A fitted model's guesses (not simulated directly):

HgBe₇Te₈ (space group R-3), temperature: 300
functional: ML-r²SCAN
average lattice thermal conductivity κ_L at room temperature without isotope scattering (Boltzmann transport equation, r2SCAN): 6.0 W/(m K)

Cd₅Nb₅O₁₇ (space group Pnnm), neutral vacancy on the Cd sublattice (V(Cd)), Cd-rich regime
functional: ML-r²SCAN
ΔE_f: 0.13 eV

InAs0.75P0.25/InAs0.9375Sb0.0625 on InP(001)
functional: ML-HSE06 + SOC
remark: this method failed a lab check
conduction band discontinuity ΔE_c (positive if higher in InAs₀.₉₃₇₅Sb₀.₀₆₂₅): -0.12 eV

Ni₄O₂NF (space group P2₁/m)
functional: ML-r²SCAN
K_0: 168 GPa

Hf (space group P63/mmc), dilute Al solute
functional: ML-r²SCAN
solution enthalpy referenced to the pure solute element: -0.63 eV

ErAu₃O₆ (space group P-3m1)
functional: ML-r²SCAN
clamped-ion permittivity ε_∞ computed with the r2SCAN functional: 5.76

Li₆Cr₅Cu (space group Immm)
functional: ML-r²SCAN
intraband plasma frequency: 2.81 eV

Th2SiGeSe2 (space group I4/mmm), (310) surface
functional: an ML model of the study of adsorption in HSE06+D4 (starting from r2SCAN's structures)
ΔE_H* (HSE06+D4): -0.25 eV

Ta₂Ni₂InGa (space group P-4m2)
functional: ML-r²SCAN
m_h*: 0.85 m_e

CaMg₂As₂(10-11)/LuNiSb(100), coincidence cell 3
functional: ML-r2SCAN+rVV10 with HSE06 band edges
valence band discontinuity ΔE_v (positive if higher in CaMg₂As₂): -1.06 eV

Mg₃Sn₂S₆ (space group Cm)
functional: ML-HSE
enthalpy of formation: -1.01 eV atom⁻¹

Pt₃Cr₄Si (space group Immm)
functional: ML-r²SCAN
K_0: 164 GPa